Learned estimates of DFT results for materials that may not exist:

ML-r2SCAN+rVV10 with HSE06 band edges run on V2Co2GaSb [I-42d, #122], interstitial vanadium, in the growth that favours it most (remark: further charges may be stable) finished: formation energy with Fermi level in mid gap = 2.25 eV
ML-r2SCAN with HSE06 band edges run on ZnZrNb2O8 [P2], Zr vacancy, in the growth that favours it most (remark: further charges may be stable) finished: formation energy with Fermi level in mid gap = 3.46 eV
an ML model of the study of a defect (r2SCAN+rVV10, against HSE06's band edges) run on ZrCuPS [P3m1], interstitial Mg (remark: further charges may be stable) finished: defect's formation energy in mid-gap, under the growth that favours it = 2.29 eV
ML-r2SCAN with HSE06 band edges run on Li2NiO2 [Cmc2_1, #36], vacancy on the nickel sublattice (V_Ni), in the growth that favours it most (remark: further charges may be stable) finished: formation energy with Fermi level in mid gap = 0.93 eV
ML-r2SCAN+rVV10 with HSE06 band edges run on Ga2S5 [Cmc2_1, #36], copper in an interstitial position (Cu_i), in the growth that favours it most (remark: further charges may be stable) finished: formation energy with Fermi level in mid gap = 0.89 eV
an ML model of the study of a defect (r2SCAN, against HSE06's band edges) run on scheelite-type calcium tungstate, boron in an interstitial position (B_i) (remark: further charges may be stable) finished: defect's formation energy in mid-gap, under the growth that favours it = 1.47 eV
an ML model of the study of a defect (r2SCAN+rVV10, against HSE06's band edges, with one trapped carrier's self-interaction removed) run on ZnGe2I6 [Fdd2, #43], bromine substituting for iodine (Br_I) (remark: further charges may be stable) finished: defect's formation energy in mid-gap, under the growth that favours it = 0.08 eV
an ML model of the study of a defect (r2SCAN, against HSE06's band edges, with one trapped carrier's self-interaction removed) run on yttrium molybdate [Pba2, #32], cobalt substituting for yttrium (Co_Y) (remark: further charges may be stable) finished: defect's formation energy in mid-gap, under the growth that favours it = 1.63 eV
ML-r2SCAN+rVV10 with HSE06 band edges run on Cd4Te3S [Pmn2_1, #31], silver substituting for cadmium (Ag_Cd), in the growth that favours it most (remark: further charges may be stable) finished: formation energy with Fermi level in mid gap = 0.43 eV
an ML model of the study of a defect (r2SCAN, against HSE06's band edges) run on germanium dioxide [Pbca, #61], gallium substituting for germanium (Ga_Ge) (remark: further charges may be stable) finished: defect's formation energy in mid-gap, under the growth that favours it = 1.03 eV
an ML model of the study of a defect (r2SCAN, against HSE06's band edges) run on LaAcBeS4 [Imma, #74], sodium substituting for beryllium (Na_Be) (remark: further charges may be stable) finished: defect's formation energy in mid-gap, under the growth that favours it = 0.67 eV
ML-r2SCAN with HSE06 band edges run on Zn3H12C3SO9 [P-1, No. 2], Mn-for-C substitution, in the growth that favours it most (remark: further charges may be stable) finished: formation energy with Fermi level in mid gap = 2.07 eV